# Machine-learning estimates

We ran ML-DFT-HSE06 on CuAgLa₂O₂Se₂ in P-4m2 and found that its ion-clamped dielectric constant is 6.4. We ran ML-r²SCAN and PBEsol+U on RuSi₁₅C₁₆ in P3m1 and found that its ion-clamped dielectric constant is 8. We ran ML-DFT-r2SCAN on Mo2Te7 in Imm2 and found that its r2SCAN-calculated ε_inf is 16. We ran ML-DFT-r2SCAN on BaLi₂Se₂ in C222 and found that its r2SCAN-calculated ε_inf is 4.7. When La(CO3)F in P-62m is calculated with ML-DFT-HSE06, the ion-clamped dielectric constant is 3.0. When La2Si3O3N4 in P-1 is calculated with ML-DFT-HSE06, the ion-clamped dielectric constant is 4.3. We ran ML-DFT-r2SCAN on Hg₂Cu₄Ac₂Ge₂S₁₁ in Cc and found that its ion-clamped dielectric constant is 8. We ran ML-r²SCAN+U on RuMg₃O₅ in Cmcm and found that its ion-clamped dielectric constant is 4.8. When BeBi2Pb3O7 in P3m1 is calculated with ML-DFT-r2SCAN, the ion-clamped dielectric constant is 5.7. We ran ML-r²SCANh on MoZrY₂O₈ in I-4 and found that its ion-clamped dielectric constant is 4.4. When ZrScAgS₄ in Imma is calculated with ML-DFT-r2SCAN, the r2SCAN-calculated ε_inf is 8. When NbTi₄LaLi₂O₁₃ in P3 is calculated with ML-HSE06, on the structure from r²SCAN, the ion-clamped dielectric constant is 5.0. We ran ML-r²SCAN and PBEsol+U on KBa4SiS4 in Pna21 and found that its ion-clamped dielectric constant is 5.5. When NaGeTaS₅ in C2/c is calculated with ML-DFT-r2SCAN, the r2SCAN-calculated ε_inf is 7.5. When Y2GeO5 in Amm2 is calculated with ML-DFT-r2SCAN, the r2SCAN-calculated ε_inf is 3.6. When Sr₄Be₃Si₃Te₁₂S in P2₁/c is calculated with ML-DFT-HSE06, the ion-clamped dielectric constant is 6.6. When CoSbO₂F₂ in C2/c is calculated with ML-r²SCAN+U and PBEsol+U, the ion-clamped dielectric constant is 4.4. When Rb₃SeS₂ in Immm is calculated with ML-DFT-HSE06, the ion-clamped dielectric constant is 3.0. We ran ML-r²SCANh on Sn₆Ca₄SrO₁₉ in P31c and found that its ion-clamped dielectric constant is 3.4. We ran ML-r²SCAN and r²SCAN+rVV10 on Tl₆Y₂GeSBr₆ in P2₁ and found that its ion-clamped dielectric constant is 6.2. We ran ML-r²SCAN and r²SCAN+rVV10 on ZnAg₂SiTe₄ in I-4 and found that its ion-clamped dielectric constant is 9. When Zn₂MnO₆H₆ in P2₁/c is calculated with ML-DFT-HSE06, the ion-clamped dielectric constant is 2.9. We ran ML-HSE06, on the structure from r²SCAN+U on Fe₁₁TaCaO₁₅ in P-1 and found that its ion-clamped dielectric constant is 5.0. We ran ML-r²SCAN and HSE06 on Nd3BeAlS7 in P63 and found that its ion-clamped dielectric constant is 6.0. When MnKO₂ in P-1 is calculated with ML-r²SCAN+U and HSE06, the ion-clamped dielectric constant is 3.4. We ran ML-PBE0 on ZnLuCsF₆ in Pnma and found that its ion-clamped dielectric constant is 2.1. We ran ML-HSE06, on the structure from r²SCAN+rVV10 on Ni₃GeO₄ in P1 and found that its HSE06 electronic dielectric constant is 5.4. We ran ML-DFT-HSE06 on MnLi₃AsO₆ in P-6m2 and found that its ion-clamped dielectric constant is 3.9. When BaZrBi₂O₆ in R-3 is calculated with ML-DFT-r2SCAN, the ion-clamped dielectric constant is 4.7. When Nb₂SnCoO₈ in P1 is calculated with ML-DFT-HSE06, the ion-clamped dielectric constant is 4.8. When Ta₂MnBa₃O₉ in P-3m1 is calculated with ML-r²SCAN+U and PBEsol+U, the ion-clamped dielectric constant is 4.8. When BaLiSnH4N3 in P63mc is calculated with ML-r²SCAN and r²SCAN+rVV10, the ion-clamped dielectric constant is 4.1.